Estimated by a model fitted to DFT

Task: estimate the estimated r2SCAN+rVV10 result for Fm3̄m VN(100) on a P4/mmm TiAlN₂(001) [rock salt (100)] substrate.
Answer: ideal work of separation (W_sep) 3.84 J/m²

Task: estimate the estimated r2SCAN+rVV10 result for Fm-3m Ag(100) on Pbcn AlTaO4(010) (remark: this method failed a lab check: work of separation).
Answer: ideal work of separation (W_sep) 0.78 J/m²